Estimated by a model fitted to DFT

{"compound": "cubic HoAs(100) deposited on cubic CuAu3(111)", "method": "ML-predicted r2SCAN+rVV10", "work of separation [J/m²]": 1.68}
{"compound": "Nb2O5(110) (B-type pentoxide type)/K(110) interface", "method": "ML-predicted r2SCAN+rVV10", "remark": "this method failed a lab check: a work of adhesion's change between two substrates", "work of separation [J/m²]": 1.35}
{"compound": "monoclinic TaSb2(10-1) deposited on cubic Rb2Se(111)", "method": "ML-predicted r2SCAN+rVV10", "remark": "this method failed a lab check: work of separation", "work of separation [J/m²]": 0.39}
{"compound": "P42/mnm MgF2(101) on F-43m AlSb(100)", "method": "ML-predicted r2SCAN+rVV10", "work of separation [J/m²]": 0.44}
{"compound": "rhombohedral Ba3P2O8(0001) deposited on orthorhombic GdScO3(110)", "method": "ML-predicted r2SCAN+rVV10", "work of separation [J/m²]": 1.27}
{"compound": "P21/c LaTaO4(100) on F-43m CuBr(110)", "method": "ML-predicted r2SCAN+rVV10", "work of separation [J/m²]": 0.64}
{"compound": "tetragonal ZrSiSe(001) deposited on monoclinic SrBi2O4(100)", "method": "ML-predicted r2SCAN+rVV10", "remark": "this method failed a lab check: work of separation", "work of separation [J/m²]": 0.3}
{"compound": "CoSi(001) (FeSi type)/Ce(111) interface", "method": "ML-predicted r2SCAN+rVV10", "remark": "this method has passed no lab check, and failed one on pairs that react", "work of separation [J/m²]": 3.35}
{"compound": "tetragonal CuAu(001) deposited on cubic AlSb(110)", "method": "ML-predicted r2SCAN+rVV10", "remark": "this method failed a lab check: work of separation", "work of separation [J/m²]": 1.97}
{"compound": "Pnnm Pd2B(101) on P6/mmm CoSn(10-10)", "method": "ML-predicted r2SCAN+rVV10", "work of separation [J/m²]": 2.88}
{"compound": "P4/mmm FeNi(101) on I4/mmm Bi2O2Se(101)", "method": "ML-predicted r2SCAN+rVV10", "remark": "this method failed a lab check: work of separation", "work of separation [J/m²]": 1.47}
{"compound": "cubic Fe3Si(110) deposited on cubic GaP(110)", "method": "ML-predicted r2SCAN+rVV10", "remark": "this method failed a lab check: work of separation", "work of separation [J/m²]": 2.18}
{"compound": "orthorhombic ZnCl2(100) deposited on tetragonal Cs2HgO2(001)", "method": "ML-predicted r2SCAN+rVV10", "work of separation [J/m²]": 0.29}
{"compound": "F-43m CuI(110) on P21/c As2S3(010)", "method": "ML-predicted r2SCAN+rVV10", "work of separation [J/m²]": 0.33}
{"compound": "cubic Co2FeAl(110) deposited on tetragonal ZnIn2Se4(100)", "method": "ML-predicted r2SCAN+rVV10", "remark": "this method failed a lab check: work of separation", "work of separation [J/m²]": 1.48}
{"compound": "Ti-terminated Ti2GaC(0001) (211 MAX type)/Al3Sc(111) interface", "method": "ML-predicted r2SCAN+rVV10", "remark": "this method has passed no lab check, and failed one on pairs that react", "work of separation [J/m²]": 3.68}